ML estimates for materials that may not exist.

Ni3Ge on ZnO(0001) by ML-r2SCAN with HSE06 band edges (remark: this method failed a lab check) -> n-type Schottky barrier height 0.33 eV
Hf3Si2 on Ga2AsSb(001) by ML-r2SCAN with HSE06 band edges (remark: this method failed a lab check) -> n-type Schottky barrier height 0.13 eV
PtPb4/Si(110) stack, with interfacial Ga by ML-r2SCAN with HSE06 band edges (remark: this method failed a lab check) -> n-type Schottky barrier height 0.69 eV
RuGa on GaN(10-10) by ML-r2SCAN with HSE06 band edges (remark: this method failed a lab check) -> n-type Schottky barrier height 1.25 eV